Approximate values: calculated results with some random noise added.

Result for MoPt2Si3 on top of InP(110) (remark: this method failed its lab check), approximate r2SCAN with HSE06 band edges level, Schottky barrier Φp: 0.81 eV.
With exchange and correlation described by approximate r2SCAN (Ansatz, on VASP's structure, spin orbit: False), the shift in the Schottky barrier for electrons for the Sb-on-Si defect in atomic layer 3 (site 1, next to 4 Si atoms) of the Si/amorphous Mo0.33Si0.67 junction, sample 2 is -0.6 eV.
With approximate HSE06, the pairing energy (energy cost of separating the pair) for neutral pair from neutral constituents for the (V_{O}–Al_{Si}) defect complex in hafnon (HfSiO4) is 3.0 eV.
Method: approximate r2SCAN; property: segregation energy from bulk In0.5Al0.5As; structure: F_i at the In0.5Al0.5As/In0.5Ga0.5As(001) heterointerface (1.44·10¹⁴ at./cm²); value: -0.10 eV.
Within approximate HSE06, the energy barrier for migration along [0 0 1] for vacancy-assisted diffusion of substitutional Y on Zr sites in monoclinic ZrO2 (P21/c, net charge -5) (remark: The guest and the vacancy have formal charges of one sign, so they may repel, and be kept together only by the definition) comes to 2.58 eV.
For interstitial H next to interstitial H in 4H-SiC (P63mc), the approximate HSE06 charge-state transition level (-2/0) under the CBM is 0.59 eV.
For a solid solution of thallium in copper at a temperature of 650 K, approximate r2SCAN gives the E_seg at the most stable site as -1.18 eV.
Applied to Sn_{i} diffusion in corundum Al2O3 (R-3c, net charge 0) (remark: In r2SCAN a form with the displaced host atom further from the guest, or the host further rearranged, lies up to 0.4 eV below the lowest compact form), approximate HSE06 gives the migration barrier in all three dimensions as about 2.07 eV.
Question: For a vertical arsenene/BiClTe heterostructure of monolayers (remark: this method failed a lab check: barrier for holes), what is the valence band discontinuity ΔEv (positive if higher in the bottom layer) in approximate r2SCAN+rVV10 with HSE06 band edges? Answer: about -0.23 eV.
When C on Si's site next to interstitial F in zinc-blende SiGe (F-43m, an ordered alloy) (remark: C_Si–F_i(+1) can rearrange into a lower defect; C_Si–F_i(-1) can rearrange into a lower defect) is treated with approximate HSE06, the charge-state transition level (-1/+1) referenced to the VBM is 1.17 eV.
For S on C's site next to Si on C's site in C (Fd-3m), the pairing energy (energy cost of separating the pair) for S_{C}^• + Si_{C}^× ⇌ (S_{C}–Si_{C})^• expected from approximate HSE06 is about -1.0 eV.
For the interface of GaP on Si(001), we find the approximate HSE06 valence band discontinuity ΔEv (positive if higher in GaP) to be about -0.7 eV.
For a crystalline NbScC2 electrode on a-HfO2, interfacial oxygen 2 nm⁻² (remark: a learned potential made the glass), we find the approximate r2SCAN unrelaxed W_sep to be 3.6 J/m^2.
Checked the approximate r2SCAN+rVV10 with HSE06 band edges Schottky barrier Φp for the Bi(0001)/1L BiOI junction (remark: this method failed a lab check: a barrier's change between two contacts, against spectra) and got 2.45 eV.
The approximate r2SCAN data give the E_rel (lowest found at r = 5.09 Å, q = -3, zero at the nearest pair) for the (Ga_{Sb}–Be_{Ga}) defect complex in zincblende GaSb (F-43m) as -0.54 eV.
